Estimated by a model fitted to DFT

Cu$_2$O(110) on an Ag$_3$PO$_4$(110) substrate by ML-predicted r2SCAN+rVV10 -> ideal work of separation 1.75 J/m²